## Au4PtNiCu4La10 [I4/mmm, No. 139]
ML-DFT-r2SCAN results
modulus of elasticity in shear: 18.6 GPa

## Cs4Li2InBSe6 [I-4]
ML-DFT-r2SCAN results
high-frequency dielectric constant ε_∞ (r2SCAN): 4.11

## In3NaRb2Te6(010) surface [Ima2, No. 46], from the bulk band edges
ML-DFT-r2SCAN results
E_vac − E_VBM: 4.83 eV

## Sc2WN4 [Pnma]
ML-DFT-r2SCAN results
high-frequency dielectric constant ε_∞ (r2SCAN): 7.21

## junction between InAs and AlAs1−xPx (x = 0.3125), (001) orientation, at the in-plane lattice constant of InP
ML-HSE06 + SOC results
remark: this method failed a lab check
valence-band edge of InAs above that of AlAs0.6875P0.3125: 0.58 eV

## WP2/CdS(10-10)
ML-DFT-r2SCAN results
interfacial energy: 1.54 J m-2

## amorphous La0.41Al0.31Si0.28Ox
ML-DFT-r2SCAN results
remark: a learned potential made the glass
formation energy: -3.36 eV atom⁻¹

## amorphous KBiOx (K:Bi = 81:19)
ML-r²SCAN+rVV10 results
remark: a learned potential made the glass
density: 4.30 g/cm^3

## lithium molybdate(IV) [C2/m, No. 12]
ML-r²SCAN+U results
E_f: -2.17 eV atom⁻¹

## beryllium telluride [P6_3mc, No. 186], H interstitial
ML-DFT-HSE06 results
remark: further charges may be stable
(1+/0) defect level above the top of the valence band: 0.67 eV

## amorphous Sn–Ge–Te–Se (13 at.% Sn, 27 at.% Ge, 24 at.% Te and 36 at.% Se)
ML-DFT-r2SCAN results
remark: a learned potential made the glass
DC dielectric constant: 24.3

## B-ended ScB2(11−21) (aluminium diboride structure) covered by Re(0001)
ML-r²SCAN+rVV10 results
remark: this method failed a lab check
work of separation: 5.08 J m-2

## CdAg2GeS4 [I-4, No. 82], temperature: 300
ML-DFT-r2SCAN results
r2SCAN-BTE orientationally averaged lattice thermal conductivity at 300 K in the isotopically pure limit: 0.49 W/m-K

## Al8Cu4YSi [I4/mmm, No. 139]
ML-DFT-r2SCAN results
E_f: -0.33 eV atom⁻¹

## amorphous Ta-Sr-O-N (cation ratio Ta:Sr = 51:49, N/(N+O) = 0.16)
ML-r²SCAN with HSE06's shift results
remark: a learned potential made the glass; this method failed a lab check
estimated E_g (Tauc): 4.25 eV

## U3SnK4S12 [Im-3m, No. 229]
ML-DFT-HSE06 results
estimated band gap: 0.98 eV

## In2Cd4Y2GeSe12(01-18) surface [R3m, No. 160]
ML-r²SCAN+rVV10 results
surface energy σ: 0.48 J m-2

## strontium manganite(10-11) surface [R-3m, No. 166], from the bulk band edges
ML-DFT-HSE06 results
E_vac − E_VBM: 5.61 eV

## Pbcn MgNb2O6(100) on Cmcm InPO4(011)
ML-r²SCAN+rVV10 with HSE06 band edges results
valence-band edge of MgNb2O6 above that of InPO4: 0.57 eV

## Tl2NiAsF6 [P-1]
ML-r²SCAN+U results
CBM effective mass: 2.59 m_0

## Te2TcAl [P4_2/mmc, No. 131]
ML-DFT-r2SCAN results
E_f: -0.20 eV atom⁻¹

## RuSrF6 [R-3, No. 148]
ML-DFT-r2SCAN results
remark: without LO-TO splitting
highest Γ-point phonon frequency: 618 1/cm

## Pd2Ni4Ba [Pnma, No. 62]
ML-DFT-r2SCAN results
plasma frequency: 2.85 eV

## junction between KTaO3 and SrSnxTi1−xO3 (x = 0.25), (001) orientation, at the in-plane lattice constant of SrZr0.5Hf0.5O3
an ML model of a dielectric-dependent hybrid + SOC results
remark: this method failed a lab check
conduction-band edge of SrSn0.25Ti0.75O3 above that of KTaO3: 0.02 eV